Machine-learning estimates, not calculations

ML-predicted HSE06 gives the nearest-neighbour configuration of the H_i defect and the Mn_Zr substitutional defect in monoclinic ZrO2 (P21/c) an energy lowering upon pairing, Mn_Zr(-2) + H_i(-1) → Mn_Zr–H_i(-3) of -0.28 eV. surrogate HSE06 gives Cl on the N site beside B on the Ga site in wurtzite GaN a defect-pair binding energy for B_Ga(0) + Cl_N(0) → B_Ga–Cl_N(0) of 1.26 eV. surrogate HSE06 predicts that Sc on Hf's site next to interstitial Co in baddeleyite-type HfO2 has a binding energy (attraction positive) for Sc_Hf(-1) + Co_i(+3) → Sc_Hf–Co_i(+2) of 1.16 eV. surrogate HSE06 gives F on C's site next to Sn on Si's site in 4H-SiC a binding energy (positive if they attract) (F_C(+1) + Sn_Si(0) → F_C–Sn_Si(+1)) of 1.06 eV. ML-HSE06 predicts that substitutional Cu on the Si sublattice paired with Ga at a Si site in α-quartz SiO2 has a binding energy (positive if they attract) (Cu_Si(0) + Ga_Si(0) → Cu_Si–Ga_Si(0)) of 1.11 eV. estimated HSE06 predicts that a Cr atom at an interstitial site beside Ag substituting for Ga in β-Ga2O3 has a binding energy of the neutral pair of 5.49 eV. ML-estimated HSE06 gives a Ta atom occupying an Al site paired with Ti in place of one Al atom in 2H-AlN a stabilization energy of the pair in Ta_Al(+2) + Ti_Al(0) → Ta_Al–Ti_Al(+2) of 0.24 eV. ML-HSE06 gives the nearest-neighbour pair of one La atom in place of a host Mg atom and the Hf-on-Mg substitution in rock-salt MgO a stabilization energy of the pair in Hf_Mg(0) + La_Mg(+1) → Hf_Mg–La_Mg(+1) of 0.38 eV. surrogate HSE06 gives one Cu atom in place of a host Zr atom in the first coordination shell of a single F atom replacing O in HfZrO4 (Pc) (an ordered alloy) a binding energy (attraction positive) for Cu_Zr(-3) + F_O(-1) → Cu_Zr–F_O(-4) of 0.66 eV. ML-predicted HSE06 gives Bi on C's site next to interstitial H in C (Fd-3m) a binding energy evaluated at the valence band's top of -0.24 eV. ML-HSE06 gives an extra Mn atom between lattice sites with an interstitial N atom as its nearest neighbour in α-Al2O3 (R-3c) a binding energy (positive if they attract) (between neutral defects) of 3.42 eV. surrogate HSE06 predicts that Cl at an interstitial site as a nearest neighbour of substitutional Ti on the W site in 2H-WS2 has a Fermi-level-dependent binding energy at the valence band's top of 1.12 eV. estimated HSE06 predicts that interstitial Na next to interstitial Ni in diamond cubic Si (Fd-3m) has a binding energy in the neutral charge state of 0.06 eV. ML-HSE06 gives the Si_Al-Cl_i complex in zinc-blende AlAs a binding energy (positive if they attract) (between neutral defects) of 1.67 eV. surrogate HSE06 gives substitutional tellurium on the germanium sublattice paired with an extra, interstitial oxygen atom in germanium an energy gain upon Te_Ge(+2) + O_i(0) → Te_Ge–O_i(+2) of 0.11 eV. estimated HSE06 gives a complex of chlorine substituting for oxygen and tellurium on the oxygen site in hexagonal GeO2 a binding energy (positive if they attract) (between neutral defects) of 0.48 eV.